Surrogate-model predictions for real and hypothetical materials (not simulated directly):

Task: estimate the ML-r²SCAN+U result for Ba2Pt3RuO12 (space group R-3m) (remark: without LO-TO splitting).
Answer: highest phonon wavenumber at q = 0 (without LO–TO splitting) 704 cm⁻¹

Q: What does ML-r2SCAN meta-GGA give for NaFe3H10 (space group P-1) (remark: without LO-TO splitting)?
A: The highest phonon wavenumber at q = 0 (without LO–TO splitting) is 1920 cm⁻¹.

Q: What does ML-r2SCAN meta-GGA give for Re₂Sb₄O₁₃ (space group P1̄) (remark: without LO-TO splitting)?
A: The highest phonon wavenumber at q = 0 (without LO–TO splitting) is 1010 cm⁻¹.

Task: estimate the ML-r²SCAN+U result for CsSrInF6 (space group P212121) (remark: without LO-TO splitting).
Answer: highest phonon wavenumber at q = 0 (without LO–TO splitting) 509 cm⁻¹